Estimates, from a fitted model

Columns: ML-estimated Debye temperature [kelvins]; ML-estimated enthalpy of formation [eV/atom]; ML-estimated Young's modulus [GPa]
ZrZn1.98Mg0.02 | 340, -0.39, 156
LaK0.368Rb0.032Te2 | 160, -1.6, 42.8
monoclinic Sr2CeAsO6 (No. 14) | 420, -3.0, 145
RbAl2 | 270, -0.05, 41.5
LaFeAsO0.93F0.07 | 320, -2.0, 113
rhombohedral Nd6MoO12 (No. 148) | 390, -3.4, 163
NdFe2Ni2C | 340, -0.28, 153
CaBe13 | 1100, -0.07, 225
Sc2InPd | 290, -0.78, 106
Lu0.81Sc0.19MnSi | 360, -0.64, 167
PdAl3 | 430, -0.52, 154
CsV2Te3 | 160, -0.76, 35.3
germanium(II) oxide | 380, -1.4, 74
Er2Ti2Co | 220, -0.19, 69
Nb3Rh0.4Au0.6 | 300, -0.19, 226
Ba0.89P12Ir3.92Rh0.08 | 400, -0.76, 232
InPd2Sb | 190, -0.52, 85
tetragonal LaRh2Yb2 (No. 129) | 160, -0.65, 56
CoC6 | 810, 0.30, 282
Zn7C6 | 490, 0.21, 168
Ti0.25Mn0.75O2 | 700, -2.2, 273
LaTl2Pd | 160, -0.59, 59
Na2SiSe3 | 200, -1.0, 25.9
HgAg2SiS4 | 210, -0.42, 46.7